Estimates, from a fitted model

# ML-estimated band gap [eV]; ML-estimated linear thermal expansion coefficient [10⁻⁶/K]; ML-estimated shear modulus [GPa]; ML-estimated characteristic Debye temperature [K]; ML-estimated indentation hardness [gigapascals]
Ge₀.₇₅C₀.₂₅ 0.98 5.9 78 462 11.2
NiHgTeO 0.67 15 18.8 154 1.90
InP₀.₆₃Sb₀.₃₇ 0.67 5.0 28.6 251 3.75
Sr₆La₂Cd₆As₈O₁₁ 1.45 14 36.2 278 4.37
RbBa₂Nb₃O₁₀ 3.26 12 53 383 6.2
MoSe₁.₉₅S₀.₀₅ [P6₃/mmc] 1.48 9 33.7 255 3.80
Zn₀.₉₆Hg₀.₀₄S 3.29 6.8 31.7 327 2.02
Sr₂SbN₃ [P6₃mc] 1.82 11 45.8 358 5.8